Values estimated by a neural network for materials that may not exist (not first-principles results).

compound  functional  unrelaxed work of separation [J/m²]
MoSi2N4 monolayer contacted by Ag(111)  ML-r²SCAN+rVV10  0.45
BiOBr monolayer contacted by VSe2  ML-r²SCAN+rVV10  0.24
monolayer PtS2 on Ti(0001)  ML-r²SCAN+rVV10  5.71
WSe2 monolayer contacted by 1T-TaS2  ML-r²SCAN+rVV10  0.33
Bi2Se3 monolayer contacted by Au(111)  ML-r²SCAN+rVV10  0.64
monolayer WS2 on CoSi2(111)  ML-r²SCAN+rVV10  0.36
ZrSe3 monolayer contacted by ZrC(100)  ML-r²SCAN+rVV10  1.00
BiOBr monolayer contacted by AuIn2(111)  ML-r²SCAN+rVV10  0.28